Machine-learning estimates, not calculations

Pm-3m HoTl(110) on P-6m2 MoC(10-10) was studied in estimated r2SCAN+rVV10, where its work of separation equals 3.23 J/m². a Ru (10-10)/ErMg (111) junction was studied in estimated r2SCAN+rVV10, where its work of separation equals 3.99 J/m². Within estimated r2SCAN+rVV10, an IrO2 (100)/YPt2 (110) junction is found to have a work of separation of 3.84 J/m². Within estimated r2SCAN+rVV10, a Co2MnSn (110)/Cs2O (10-14) junction (remark: this method failed a lab check: work of separation) is found to have a work of separation of 0.93 J/m². Within estimated r2SCAN+rVV10, Fm-3m Ac(111) on Pnma LaYO3(100) (remark: this method failed a lab check: work of separation) is found to have a work of separation of 1.36 J/m². a BeO (11-20)/cubic CdSe (110) junction was studied in estimated r2SCAN+rVV10, where its work of separation equals 0.23 J/m². Within estimated r2SCAN+rVV10, I41/amd ScPO4(100) on I41/amd TbPO4(100) is found to have a work of separation of 1.82 J/m². Within estimated r2SCAN+rVV10, a Pd3S (001)/KInTe2 (110) junction (remark: this method failed a lab check: work of separation) is found to have a work of separation of 1.46 J/m².